These calculated values have been blurred a little, so none is exact.

The table lists the approximate r²SCAN 3D migration barrier for K_i migration in anatase titanium dioxide (I4_1/amd, #141, singly positive) as about 0.4 eV.
Question: For the O_i–H_i complex in bixbyite indium oxide, what is the metastable charge-state transition level (0/-1) under the CBM in approximate HSE? Answer: about 0.76 eV.
For a system consisting of Ir (111) on top of LaAlO3 (10−14), the approximate r2SCAN+rVV10 with HSE06 band edges Schottky barrier height for electrons is 2.33 eV.
For the interface of Si0.75Ge0.25 grown on (110) silicon (remark: the alloy is an ordered stand-in), we find the approximate r²SCAN VBO (Si0.75Ge0.25 − Si) to be 0.35 eV.
The approximate r²SCAN number for the energy of segregation from the germanium interior to the interface of B_Ge or B_Si at the Si0.5Ge0.5/Ge(001) heterointerface (1.55×10¹⁴ per cm²) (remark: the alloy is an ordered stand-in) is 0.0 eV.
Applied to the Sb_Si–As_Si complex in silicon, approximate HSE gives the pairing energy for neutral pair from neutral constituents (positive if bound) as about 0.16 eV.
Going by approximate HSE, the 3D migration barrier for P migration by the interstitial mechanism in Sc2O3 (Ia-3, bixbyite, charge -1) should be 1.8 eV.
